Predictions of a model fitted to DFT for real and hypothetical materials (not calculations):

| formula | functional | electron injection barrier [eV] |
|---|---|---|
| film of Tl(0001) on SrF2(111) | ML-r2SCAN+rVV10 with HSE06 band edges | 3.02 |
| film of Pd(001) on Li2O(111) | ML-r2SCAN+rVV10 with HSE06 band edges | 4.75 |
| Ru(0001) on LiNbO3(11−20) (lithium niobate structure) | ML-r2SCAN+rVV10 with HSE06 band edges | 1.24 |
| film of Rh(001) on LaInO3(100) | ML-r2SCAN+rVV10 with HSE06 band edges | 1.72 |
| film of CuZn(110) on LiNbO3(11−20) | ML-r2SCAN+rVV10 with HSE06 band edges | 0.75 |
| film of CuPd(110) on BeO(10−10) | ML-r2SCAN+rVV10 with HSE06 band edges | 5.64 |
| Cd(0001) on B2O3(01−11) (trigonal boria structure) | ML-r2SCAN+rVV10 with HSE06 band edges | 2.60 |
| film of Ni(001) on Mg-terminated KMgF3(001) | ML-r2SCAN+rVV10 with HSE06 band edges | 4.47 |